Machine-learning estimates for materials that may not exist (not calculations).

Q: What does ML-r²SCAN give for K3Y(PO4)2 (P-3m1, #164)?
A: The formation energy is -2.8 eV per atom.